A fitted model's guesses for known or invented materials.

Task: estimate the ML-r²SCAN result for the (10-11) surface of Ca3Ho4O9 (space group R32) (remark: 4f levels left out).
Answer: estimated surface band gap 3.18 eV

Q: What does ML-r²SCAN give for Hf5Mg5Ta5Nb5Si12 (space group P1)?
A: The absorptive part of the interband relative permittivity at 1.5 eV is 24.8.

Task: estimate the ML-r²SCAN result for Sr2Ni (space group C2/m).
Answer: total DOS at the Fermi energy 0.66 per eV per atom

Task: estimate the ML-r²SCAN result for CeZr6Sn16TcO48 (space group C2/m).
Answer: highest magnetic moment on any atom 1.60 Bohr magnetons